Machine-learning estimates, not calculations

{"formula": "wurtzite GaN", "sg": "P63mc", "case": "nearest-neighbor pair of a F_N substitution and Cl replacing a N atom", "xc": "ML-HSE06", "remark": "shallow levels aren't counted", "CBM-referenced depth of ε(+2/0) [eV]": 0.18}
{"formula": "beta-Ga2O3", "case": "first-neighbour pair formed by Re substituting for Ga and the P-on-Ga substitution", "xc": "ML-HSE06", "remark": "shallow levels aren't counted", "charge transition level (+5/+4) below the conduction band minimum [eV]": 3.14}
{"formula": "zinc-blende SiGe", "case": "vacancy left by a missing Ge atom in the first coordination shell of one Bi atom in place of a host Si atom, an ordered alloy", "xc": "surrogate HSE06", "remark": "shallow levels aren't counted", "transition level below conduction band (-1/-2) [eV]": 0.12}
{"formula": "HfO2", "sg": "Pca21", "case": "Cu on the Hf sublattice and substitutional Si on the Hf site side by side", "xc": "ML-estimated HSE06", "remark": "shallow levels aren't counted", "+2/+1 transition level relative to the CBM (downward) [eV]": 5.59}
{"formula": "bixbyite In2O3", "sg": "Ia-3", "case": "complex of an interstitial F atom and Ta on the In sublattice at nearest-neighbour separation", "xc": "ML-predicted HSE06", "remark": "shallow levels aren't counted", "ε(+2/+1) measured down from the conduction band edge [eV]": 2.29}
{"formula": "zinc-blende GaAs", "sg": "F-43m", "case": "N_As-C_i pair", "xc": "ML-predicted HSE06", "remark": "shallow levels aren't counted", "+2/+1 transition level relative to the CBM (downward) [eV]": 1.26}
{"formula": "α-Al2O3", "sg": "R-3c", "case": "first-neighbour pair formed by As at a site normally held by O and the Ge-on-Al substitution", "xc": "ML-estimated HSE06", "remark": "shallow levels aren't counted", "transition level below conduction band (+3/+2) [eV]": 6.74}
{"formula": "zinc-blende GaSb", "case": "1NN complex of a single Zr atom replacing Ga with a single Sn atom replacing Ga", "xc": "ML-predicted HSE06", "remark": "shallow levels aren't counted", "charge transition level (+2/0) below the conduction band minimum [eV]": 0.02}
{"formula": "monoclinic ZrO2", "case": "Ag replacing a Zr atom paired with a Ti_Zr substitution", "xc": "surrogate HSE06", "remark": "shallow levels aren't counted", "distance of the 0/-1 level below the conduction band [eV]": 4.34}
{"formula": "bulk 2H-MoS2", "case": "nearest-neighbor pair of Y in place of one Mo atom and a Ca atom occupying a Mo site", "xc": "ML-estimated HSE06", "remark": "shallow levels aren't counted", "E_C − ε(-2/-3) [eV]": 0.12}
{"formula": "hexagonal La2O3", "case": "Zr_La-Li_i pair", "xc": "ML-estimated HSE06", "remark": "shallow levels aren't counted", "ε(+2/0) measured down from the conduction band edge [eV]": 0.63}
{"formula": "Si-I", "case": "P on the Si site paired with a Na atom at an interstitial site", "xc": "ML-estimated HSE06", "remark": "shallow levels aren't counted", "+2/0 thermodynamic level below the CBM [eV]": 0.3}
{"formula": "bixbyite Sc2O3", "case": "Mg on the Sc site next to a Co interstitial", "xc": "ML-predicted HSE06", "remark": "shallow levels aren't counted", "depth of the +1/0 level below the CBM [eV]": 2.49}
{"formula": "4H-SiC", "case": "complex of C substituting for Si and a Na atom at an interstitial site", "xc": "estimated HSE06", "remark": "shallow levels aren't counted", "+1/-1 thermodynamic level below the CBM [eV]": 0.17}
{"formula": "wurtzite BeO", "sg": "P63mc", "case": "B on the Be sublattice with the La_Be substitutional defect as its nearest neighbour", "xc": "ML-HSE06", "remark": "shallow levels aren't counted", "+2/0 level below the conduction band minimum [eV]": 3.17}
{"formula": "hafnon (HfSiO4)", "case": "Se_O-Y_Si complex", "xc": "surrogate HSE06", "remark": "shallow levels aren't counted", "transition level below conduction band (+5/+4) [eV]": 7.13}
{"formula": "wurtzite AlN", "sg": "P63mc", "case": "one Sn atom in place of a host Al atom with a single Ag atom replacing Al as its nearest neighbour", "xc": "ML-predicted HSE06", "remark": "shallow levels aren't counted", "0/-1 thermodynamic level below the CBM [eV]": 3.83}
{"formula": "B3 AlAs", "case": "nearest-neighbor pair of an Al vacancy and Li substituting for Al", "xc": "estimated HSE06", "remark": "shallow levels aren't counted", "transition level below conduction band (-3/-4) [eV]": 0.35}
{"formula": "Si2N2O", "sg": "Cmc21", "case": "Se on N's site next to interstitial Cl", "xc": "ML-HSE06", "remark": "shallow levels aren't counted", "transition level below conduction band (+2/+1) [eV]": 5.37}